Q: What does ML-DFT (r2SCAN) give for GdCuZnSi$_{2}$ (space group I$\bar{4}$m2, No. 119)?
A: The intraband plasma energy at the r2SCAN level is 3.47 eV.

Q: What does ML-DFT (r2SCAN) give for Ge$_{2}$Pt$_{3}$MgSi$_{4}$ (space group P$\bar{4}$m2, No. 115)?
A: The ω$_{p}$ is 4.51 eV.

Task: estimate the ML-DFT (r2SCAN) result for Ca5Ge4In (space group Imm2).
Answer: ω$_{p}$ 2.43 eV

Task: estimate the ML-DFT (r2SCAN) result for YPtZn$_{3}$ (space group P2$_{1}$/m, No. 11).
Answer: ω$_{p}$ 4.27 eV

Task: estimate the ML-DFT (r2SCAN) result for Y$_{6}$Si$_{2}$SeS$_{3}$ (space group C2/m, No. 12).
Answer: ω$_{p}$ 3.86 eV

Task: estimate the ML-r2SCAN, from the Fermi surface result for ZrTa$_{3}$Ag$_{12}$ (space group Fmm2, No. 42).
Answer: average plasma frequency 3.65 eV

Q: What does ML-DFT (r2SCAN) give for La$_{3}$Mn$_{2}$PN$_{4}$ (space group P4/mmm, No. 123)?
A: The ω$_{p}$ is 2.07 eV.

Q: What does ML-DFT (r2SCAN) give for Sc$_{5}$Ir$_{4}$Sn (space group P4/mmm, No. 123)?
A: The ω$_{p}$ is 3.75 eV.

Task: estimate the ML-DFT (r2SCAN) result for Ir$_{7}$Pt$_{2}$Al$_{2}$ (space group Imm2, No. 44).
Answer: ω$_{p}$ 3.64 eV

Q: What does ML-DFT (r2SCAN) give for EuBN2 (space group R-3c)?
A: The ω$_{p}$ is 0.69 eV.

Q: What does ML-DFT (r2SCAN) give for Ba$_{3}$Cu$_{3}$Zn (space group Cmcm, No. 63)?
A: The ω$_{p}$ is 2.36 eV.

Task: estimate the ML-DFT (r2SCAN) result for La$_{2}$Ni$_{4}$In$_{3}$ (space group Cmce, No. 64).
Answer: ω$_{p}$ 2.75 eV

Q: What does ML-DFT (r2SCAN) give for Sr$_{2}$LaFe$_{2}$ (space group Cmcm, No. 63)?
A: The ω$_{p}$ is 1.87 eV.

Q: What does ML-DFT (r2SCAN) give for Sr$_{2}$AgMg$_{7}$ (space group P$\bar{4}$m2, No. 115)?
A: The ω$_{p}$ is 5.20 eV.

Q: What does ML-r2SCAN, from the Fermi surface give for Ta$_{2}$V$_{3}$Si (space group P6$_{3}$/mmc, No. 194)?
A: The average plasma frequency is 3.45 eV.

Q: What does ML-DFT (r2SCAN) give for ScPd2Pt (space group I-42m)?
A: The ω$_{p}$ is 4.32 eV.

Task: estimate the ML-DFT (r2SCAN) result for Se5Pt2 (space group I4/mmm).
Answer: ω$_{p}$ 3.86 eV

Q: What does ML-DFT (r2SCAN) give for HfRhPtAl (space group I-4m2)?
A: The ω$_{p}$ is 2.36 eV.

Q: What does ML-DFT (r2SCAN) give for Mn$_{3}$Fe$_{2}$Si$_{3}$ (space group P6$_{3}$/mcm, No. 193)?
A: The ω$_{p}$ is 2.67 eV.

Task: estimate the ML-DFT (r2SCAN) result for GaPtSn$_{2}$ (space group P4/mmm, No. 123).
Answer: ω$_{p}$ 6.91 eV

Q: What does ML-DFT (r2SCAN) give for SrMgZn10 (space group Pmmm)?
A: The ω$_{p}$ is 5.78 eV.

Q: What does ML-DFT (r2SCAN) give for Ba3Au8Ga3 (space group C2/m)?
A: The ω$_{p}$ is 3.44 eV.

Task: estimate the ML-DFT (r2SCAN) result for MoCo$_{3}$Ni$_{3}$ (space group Imm2, No. 44).
Answer: ω$_{p}$ 3.36 eV

Q: What does ML-DFT (r2SCAN) give for Zr4Ru5Al (space group P4/mmm)?
A: The ω$_{p}$ is 4.31 eV.